The gadolinium–tantalum anti-site defect pair in gadolinium tantalate (GdTaO₄) (space group Pnc2, No. 30) (charge: 0) was studied in ML-DFT (r2SCAN), where its formation energy of a close antisite pair equals 2.36 eV.
The silicon–iron anti-site defect pair in Fe₆Si₅ (space group Ibam, No. 72) (charge: 0) was studied in ML-DFT (r2SCAN), where its formation energy of a close antisite pair equals 1.81 eV.
Ba and S on each other's sites in Ba2AgZrS5 (space group Cmc21) (charge: 0) was studied in ML-DFT (r2SCAN), where its formation energy of a close antisite pair equals 3.04 eV.
Within ML-DFT (r2SCAN), the gallium–indium anti-site defect pair in GaPt₅In₂ (space group Pbam, No. 55) (charge: 0) is found to have a formation energy of a close antisite pair of 0.22 eV.
Within ML-DFT (r2SCAN), the indium–carbon anti-site defect pair in InHf₃C (space group Pm3̄m, No. 221) (charge: 0) is found to have a formation energy of a close antisite pair of 6.09 eV.
Within ML-DFT (r2SCAN), Ga and Mn on each other's sites in Mn3Ga (space group P63/mmc) (charge: 0) is found to have a formation energy of a close antisite pair of 0.60 eV.
Within ML-DFT (r2SCAN), the platinum–tin anti-site defect pair in Sn₂Pt (space group Fm3̄m, No. 225) (charge: 0) is found to have a formation energy of a close antisite pair of 2.12 eV.
Within ML-r2SCAN+rVV10, the aluminum–indium anti-site defect pair in Al₄InSb₅ (space group Imm2, No. 44) (charge: 0) is found to have a formation energy of a close antisite pair of -0.03 eV.
The platinum–magnesium anti-site defect pair in Pt₉MgLa₄Ca₆ (space group I4₁/a, No. 88) (charge: 0) was studied in ML-DFT (r2SCAN), where its formation energy of a close antisite pair equals 1.63 eV.
Ra and Sr on each other's sites in RaSr3Ti4O12 (space group P4/mmm) (charge: 0) was studied in ML-DFT (r2SCAN), where its formation energy of a close antisite pair equals 0.07 eV.
Within ML-DFT (r2SCAN), the ruthenium–yttrium anti-site defect pair in Pd₂RuY₃ (space group P4/mmm, No. 123) (charge: 0) is found to have a formation energy of a close antisite pair of 3.53 eV.
Within ML-DFT (r2SCAN), Rh and Ge on each other's sites in Rh21Ge2Be6 (space group Fm-3m) (charge: 0) is found to have a formation energy of a close antisite pair of 0.30 eV.